Learned estimates of DFT results for known or invented materials:

[ML-r2SCAN+rVV10 with HSE06 band edges] In(101) on top of Cu2HgSiTe4(001) (remark: this method failed a lab check): electron Schottky barrier = 0.10 eV
[ML-r²SCAN] amorphous Cu64Zr19Mg17 oxide (remark: a learned potential made the glass): static k value = 15.5
[ML-r2SCAN+rVV10 with HSE06 band edges] ordered Ga0.2Al0.8Sb (space group Imm2), silicon at the gallium position (SiGa), in the growth that favours it most (remark: further charges may be stable): E_form (EF at midgap) = 0.82 eV
[ML-r2SCAN+rVV10] amorphous Sn-B-O-N (cation ratio Sn:B = 71:29, N/(N+O) = 0.24) (remark: a learned potential made the glass): formation energy = -1.46 eV per atom
[ML-r2SCAN+rVV10] NaSb5S10 (space group P-1): E_form = -0.36 eV per atom
[ML-HSE06] AcCuO2 (space group P-62m): electronic dielectric constant = 3.99
[ML-r²SCAN] ScV2Cu (space group P4/nmm): E_form = -0.04 eV per atom
[an ML model of a dielectric-dependent hybrid + spin-orbit coupling] β-Al1.5Ga0.5O3/β-AlGaO3 heterojunction, pseudomorphic on β-In0.25Ga1.75O3(010) (remark: this method failed a lab check): band offset CBM(β-AlGaO3) − CBM(β-Al1.5Ga0.5O3) = -0.37 eV
[ML-r²SCAN] amorphous Ta–B–P (5 at.% Ta, 7 at.% B and 88 at.% P) (remark: a learned potential made the glass; the modulus is about 15% above a fully relaxed glass's): Young's modulus = 57 GPa
[ML-r2SCAN+rVV10] amorphous Sn–Se (33 at.% Sn and 67 at.% Se) (remark: a learned potential made the glass): Young's modulus = 23.3 GPa
[ML-r2SCAN+D3] amorphous Ge–As–Te–Se (17 at.% Ge, 30 at.% As, 9 at.% Te and 44 at.% Se) (remark: a learned potential made the glass): estimated electronic band gap ignoring tail states = 1.50 eV
[ML-r²SCAN] Y5Pt2Bi (space group P-6m2): E_form = -0.98 eV per atom